1. Li4Ti3Zr7Ir8Cu3Sn6Sb4 in Pm: ML-r2SCAN bulk modulus B 141 GPa